Learned estimates of DFT results:

Calculations on interstitial H in CuInSe2 (space group I-42d) with an ML model of the study of a defect (r2SCAN, against HSE06's band edges) (remark: further charges may be stable) yield an E_f(defect) at EF = (EV + EC)/2 for the most favorable chemical potentials of 1.5 eV.
With ML-r2SCAN with HSE06 band edges, we obtain for Al on Si's site in Sn2SiSe4 (space group P212121) (in the growth that favours it most) (remark: further charges may be stable) an E_form (EF at midgap) of -0.2 eV.
Calculations on Be on Al's site in ScAl7N8 (space group Cm) (in the growth that favours it most) with ML-r2SCAN with HSE06 band edges (remark: further charges may be stable) yield an E_form (EF at midgap) of 1.0 eV.
Calculations on N on Te's site in Mg4Te2SeS (space group I-42m) with an ML model of the study of a defect (r2SCAN+rVV10, against HSE06's band edges, with one trapped carrier's self-interaction removed) (remark: further charges may be stable) yield an E_f(defect) at EF = (EV + EC)/2 for the most favorable chemical potentials of 1.6 eV.
With an ML model of the study of a defect (r2SCAN+rVV10, against HSE06's band edges), we obtain for Al at an interstitial site in gallium(II) telluride (GaTe) (space group #12) (remark: further charges may be stable) an E_f(defect) at EF = (EV + EC)/2 for the most favorable chemical potentials of 2.2 eV.
Calculations on Ga on the Sc site in GaO12Sc7 (space group #15) (in the growth limit that most favours this defect) with ML-r2SCAN with HSE06 band edges (remark: further charges may be stable) yield an E_form (EF at midgap) of 0.4 eV.
With an ML model of the study of a defect (r2SCAN+rVV10, against HSE06's band edges), we obtain for Al at an interstitial site in Cd2Cr2Na4S7Se4Sn2 (space group #14) (remark: further charges may be stable) an E_f(defect) at EF = (EV + EC)/2 for the most favorable chemical potentials of 2.6 eV.
Calculations on substitutional In on the O site in NbO4Tl3 (space group #31) with an ML model of the study of a defect (r2SCAN, against HSE06's band edges) (remark: further charges may be stable) yield an E_f(defect) at EF = (EV + EC)/2 for the most favorable chemical potentials of 3.0 eV.
With an ML model of the study of a defect (r2SCAN+rVV10, against HSE06's band edges), we obtain for interstitial H in P2Se (space group Cmc21) (remark: further charges may be stable) an E_f(defect) at EF = (EV + EC)/2 for the most favorable chemical potentials of 1.2 eV.
With ML-r2SCAN+rVV10 with HSE06 band edges, we obtain for Co on the K site in CoIrKS3 (space group #11) (in the growth limit that most favours this defect) (remark: further charges may be stable) an E_form (EF at midgap) of 1.7 eV.
With ML-r2SCAN with HSE06 band edges, we obtain for Mg at an interstitial site in CaHfSe6Y2 (space group #5) (in the growth limit that most favours this defect) (remark: further charges may be stable) an E_form (EF at midgap) of -0.9 eV.
With ML-r2SCAN+rVV10 with HSE06 band edges, we obtain for substitutional Ta on the W site in tungsten(IV) oxide (WO2) (space group #194) (in the growth limit that most favours this defect) (remark: further charges may be stable) an E_form (EF at midgap) of -0.3 eV.
With an ML model of the study of a defect (r2SCAN+rVV10, against HSE06's band edges), we obtain for O vacancy in C5H9Br3O2 (space group P21/m) (remark: further charges may be stable) an E_f(defect) at EF = (EV + EC)/2 for the most favorable chemical potentials of 0.9 eV.
Calculations on substitutional O on the N site in LaMg2N4Nb (space group #31) (in the growth limit that most favours this defect) with ML-r2SCAN with HSE06 band edges (remark: further charges may be stable) yield an E_form (EF at midgap) of 0.2 eV.
Calculations on Li at an interstitial site in tellurium(IV) oxide (TeO2) (space group #19) (in the growth limit that most favours this defect) with ML-r2SCAN with HSE06 band edges (remark: further charges may be stable) yield an E_form (EF at midgap) of 0.7 eV.
With ML-r2SCAN with HSE06 band edges, we obtain for In on the Cu site in copper indium disulfide (CuInS2) (space group #194) (in the growth limit that most favours this defect) (remark: further charges may be stable) an E_form (EF at midgap) of 0.7 eV.